Predictions of a model fitted to DFT for possibly hypothetical materials:

LiGa2PN4 in I-4 was studied in ML-HSE06, where its high-frequency dielectric constant ε_∞ equals 4.56.
Within ML-r2SCANh, Sn₂Lu₃LaBa₂O₁₂ in Cmcm, No. 63 is found to have a high-frequency dielectric constant ε_∞ of 3.95.
Within ML-r²SCAN, Al₂InSb₃ in Cmc2₁, No. 36 is found to have an ε_∞ (r2SCAN) of 11.2.
Within ML-r2SCAN and r2SCAN+rVV10, BiSnRb in I-42d, No. 122 is found to have a high-frequency dielectric constant ε_∞ of 14.0.